# Learned estimates of DFT results for possibly hypothetical materials (not simulated directly)

* Mg12In10Ni5Pt9 (P4/mmm): ML-r2SCAN D(EF) with spin-orbit interaction 0.377 per eV per atom
* YInTe2 (R3m): ML-r²SCAN+rVV10 D(EF) with spin-orbit interaction 0.0435 per eV per atom